Estimates from a network trained on simulations for materials that may not exist (not first-principles results)

| compound | method | remark | electron barrier [eV] |
|---|---|---|---|
| a-Al<sub>0.6</sub>La<sub>0.4</sub>O<sub>1.5</sub> gate dielectric on 1L WSe<sub>2</sub> | ML-r2SCAN with hybrid band edges | a learned potential made the glass; this method failed a lab check | 2.4 |
| a-Y<sub>0.6</sub>Sm<sub>0.4</sub>O<sub>1.29</sub>N<sub>0.14</sub> gate dielectric on 4H-SiC | ML-r2SCAN with hybrid band edges | a learned potential made the glass; this method failed a lab check; 4f levels left out | -0.1 |